These calculated values have been blurred a little, so none is exact.

The short answer is that the approximate HSE06 metastable (+/2+) charge transition level below the CBM for Al on Y's site next to interstitial O in cubic Y2O3 (Ia-3) is 4.7 eV.
For the C_Si–Sn_Si center in elemental silicon, the approximate r²SCAN energy of the lowest-lying structure found with net charge 0 and pair distance 4.52 Å, referenced to the closest pair is 0.30 eV.
Property: 3D migration energy barrier Em; system: B migration by the vacancy mechanism in GaN (P63mc, wurtzite, on Ga's site, paired with a vacancy of Ga, charge -3); approximate HSE06 value: about 2.45 eV.
In the case of GaSb/Al0.125Ga0.875Sb on Al0.4375Ga0.5625Sb(001), the conduction-band offset (Al0.125Ga0.875Sb minus GaSb) from approximate HSE06 + spin-orbit coupling is -0.16 eV.
The approximate r²SCAN functional places the 3D migration energy barrier Em for H migration by the interstitial mechanism in ZnSe (F-43m, zinc-blende, charge -1) at 1.2 eV.
With the approximate r²SCAN functional, the diffusion activation energy for migration of the Ge_Co–V_Co pair in cobalt metal (P6_3/mmc, No. 194, hcp) works out to 2.6 eV.
This section concerns the S_Si–Sn_Si center in elemental silicon, whose (+/2+) charge transition level above the VBM in approximate r²SCAN is about 0.44 eV.
The approximate r²SCAN number for the (0/2+) charge transition level above the VBM of the F_O–H_i center in alpha-tin(II) oxide (P4/nmm, No. 129) is 0.0 eV.
Using approximate r²SCAN, we find that the 3D migration energy Em (upper bound) for Fe migration by the interstitial mechanism in ZnO (P63mc, wurtzite, charge +2, unpaired electrons: 4) is about 0.18 eV.
Using approximate PBE0, we find that the (2-/-) charge transition level above the VBM for Al on Si's site next to N on O's site in HfSiO4 (I41/amd) is about 3.6 eV.
The entry for the Bi_Si–V_Si center in elemental silicon records the approximate HSE06 E_bind (isolated defects minus complex) for neutral defects as 2.4 eV.
